Surrogate-model predictions

With estimated r2SCAN+rVV10, we obtain for a P6_3/mmc Ru(0001)/F-43m AgI(100) junction (remark: this method failed a lab check: work of separation) an ideal work of separation of 1.6 J/m^2.

Calculations on the Pb(111)–YTaO4(010) interface with estimated r2SCAN+rVV10 (remark: this method failed a lab check: a work of adhesion's change between two substrates) yield an ideal work of separation of 0.4 J/m^2.

With estimated r2SCAN+rVV10, we obtain for an Im-3m Ta(110)/Im-3m Cs(100) junction an ideal work of separation of 0.9 J/m^2.

Calculations on R-3 Ba2BiSbO6(11-20) on R-3c GaF3(10-14) with estimated r2SCAN+rVV10 yield an ideal work of separation of 1.7 J/m^2.

Calculations on a Pm-3m NdHg(110)/Fd-3m LiGa(111) junction with estimated r2SCAN+rVV10 yield an ideal work of separation of 1.4 J/m^2.

Calculations on a Fm-3m K2Te(111)/P3_121 GaPO4(0001) junction with estimated r2SCAN+rVV10 yield an ideal work of separation of 1.2 J/m^2.

Calculations on a Fd-3m ZrMo2(100)/P-62m Pd2Ge(10-10) junction with estimated r2SCAN+rVV10 yield an ideal work of separation of 4.3 J/m^2.

With estimated r2SCAN+rVV10, we obtain for Pm-3m ThRh3(100) on P42/mnm RuO2(100) an ideal work of separation of 3.3 J/m^2.

Calculations on Fm-3m K2O(111) on Fm-3m Na2O(110) with estimated r2SCAN+rVV10 yield an ideal work of separation of 0.5 J/m^2.

With estimated r2SCAN+rVV10, we obtain for a Pm-3m FeNi3(111)/Fm-3m CaF2(111) junction (remark: this method failed a lab check: work of separation) an ideal work of separation of 0.6 J/m^2.

Calculations on a P6_3/mmc Ti3Al(0001)/P4/nmm LaOF(100) junction with estimated r2SCAN+rVV10 (remark: this method failed a lab check: work of separation) yield an ideal work of separation of 1.4 J/m^2.

With estimated r2SCAN+rVV10, we obtain for P213 CoSi(100) on P-62m Pd2Ge(10-10) an ideal work of separation of 3.1 J/m^2.